According to ML-r2SCAN with hybrid band edges, ZrO₁.₂₂N₀.₅₂/1L-MoSe₂ (remark: a learned potential made the glass; this method failed a lab check) has a conduction band offset ΔEc (positive if lower in MoSe₂) of 1.13 eV. At the ML-r2SCAN with hybrid band edges level, amorphous Tm0.9Ho0.1O1.5 on 4H-SiC (remark: a learned potential made the glass; this method failed a lab check; 4f levels left out) shows a conduction band offset ΔEc (positive if lower in 4H-SiC) of -0.07 eV. At the ML-r2SCAN with hybrid band edges level, Sb₂O₃/GaSb (remark: a learned potential made the glass; this method failed a lab check) shows a conduction band offset ΔEc (positive if lower in GaSb) of 1.37 eV. According to ML-r2SCAN with hybrid band edges, amorphous Hf0.9Pr0.1O1.19N0.51 on Ga2AsP (remark: a learned potential made the glass; this method failed a lab check; 4f levels left out) has a conduction band offset ΔEc (positive if lower in Ga₂AsP) of 1.06 eV. At the ML-r2SCAN with hybrid band edges level, B₀.₇Er₀.₃O₁.₃₅/GaN (remark: a learned potential made the glass; this method failed a lab check; 4f levels left out) shows a conduction band offset ΔEc (positive if lower in GaN) of 3.42 eV. At the ML-r2SCAN with hybrid band edges level, Zr₀.₇Sr₀.₃O₁.₇/GaN (remark: a learned potential made the glass; this method failed a lab check) shows a conduction band offset ΔEc (positive if lower in GaN) of 1.73 eV. According to ML-r2SCAN with hybrid band edges, ZnO/4H-SiC (remark: a learned potential made the glass; this method failed a lab check) has a conduction band offset ΔEc (positive if lower in 4H-SiC) of -1.85 eV. At the ML-r2SCAN with hybrid band edges level, amorphous Y0.7Mg0.3O1.35 on SiGe3 (remark: a learned potential made the glass; this method failed a lab check) shows a conduction band offset ΔEc (positive if lower in SiGe₃) of 2.27 eV. According to ML-r2SCAN with hybrid band edges, Zr₀.₆Y₀.₄O₁.₈/1L-WSe₂ (remark: a learned potential made the glass; this method failed a lab check) has a conduction band offset ΔEc (positive if lower in WSe₂) of 1.89 eV. According to ML-r2SCAN with hybrid band edges, Ge₀.₈Si₀.₂O₂/GaSb (remark: a learned potential made the glass; this method failed a lab check) has a conduction band offset ΔEc (positive if lower in GaSb) of 1.53 eV. According to ML-r2SCAN with hybrid band edges, Ge₀.₉Dy₀.₁O₁.₉₅/GaN (remark: a learned potential made the glass; this method failed a lab check; 4f levels left out) has a conduction band offset ΔEc (positive if lower in GaN) of 1.00 eV. According to ML-r2SCAN with hybrid band edges, Ge₀.₆La₀.₄O₁.₁N₀.₄₇/GaN (remark: a learned potential made the glass; this method failed a lab check) has a conduction band offset ΔEc (positive if lower in GaN) of 1.15 eV. According to ML-r2SCAN with hybrid band edges, Mg₂Ta₂O₇/GaN (remark: a learned potential made the glass; this method failed a lab check) has a conduction band offset ΔEc (positive if lower in GaN) of 1.67 eV. According to ML-r2SCAN with hybrid band edges, Ta₀.₇Hf₀.₃O₂.₃₅/1L-WS₂ (remark: a learned potential made the glass; this method failed a lab check) has a conduction band offset ΔEc (positive if lower in WS₂) of 0.93 eV. According to ML-r2SCAN with hybrid band edges, Hf₀.₈Zr₀.₂O₂/GaAs (remark: a learned potential made the glass; this method failed a lab check) has a conduction band offset ΔEc (positive if lower in GaAs) of 1.95 eV. According to ML-r2SCAN with hybrid band edges, amorphous Hf0.8Be0.2O1.8 on GaN (remark: a learned potential made the glass; this method failed a lab check) has a conduction band offset ΔEc (positive if lower in GaN) of 1.99 eV. According to ML-r2SCAN with hybrid band edges, B₀.₆Tm₀.₄O₁.₅/4H-SiC (remark: a learned potential made the glass; this method failed a lab check; 4f levels left out) has a conduction band offset ΔEc (positive if lower in 4H-SiC) of 1.73 eV. According to ML-r2SCAN with hybrid band edges, Sc₀.₉Zr₀.₁O₁.₅₅/GaN (remark: a learned potential made the glass; this method failed a lab check) has a conduction band offset ΔEc (positive if lower in GaN) of 1.65 eV. At the ML-r2SCAN with hybrid band edges level, B₀.₈Si₀.₂O₁.₆/SiGe (remark: a learned potential made the glass; this method failed a lab check) shows a conduction band offset ΔEc (positive if lower in SiGe) of 4.10 eV. According to ML-r2SCAN with hybrid band edges, Tm₀.₉Nb₀.₁O₁.₆/InGaAs₂ (remark: a learned potential made the glass; this method failed a lab check; 4f levels left out) has a conduction band offset ΔEc (positive if lower in InGaAs₂) of 2.58 eV. According to ML-r2SCAN with hybrid band edges, Ga₀.₅Hf₀.₅O₁.₀₉N₀.₂₇/Si (remark: a learned potential made the glass; this method failed a lab check) has a conduction band offset ΔEc (positive if lower in Si) of 0.62 eV. At the ML-r2SCAN with hybrid band edges level, amorphous Be0.9Ga0.1O1.05 on SiGe3 (remark: a learned potential made the glass; this method failed a lab check) shows a conduction band offset ΔEc (positive if lower in SiGe₃) of 3.03 eV. According to ML-r2SCAN with hybrid band edges, ScTbO₃/4H-SiC (remark: a learned potential made the glass; this method failed a lab check; 4f levels left out) has a conduction band offset ΔEc (positive if lower in 4H-SiC) of 0.23 eV. At the ML-r2SCAN with hybrid band edges level, Er₀.₆Sc₀.₄O₁.₅/SiGe (remark: a learned potential made the glass; this method failed a lab check; 4f levels left out) shows a conduction band offset ΔEc (positive if lower in SiGe) of 2.13 eV.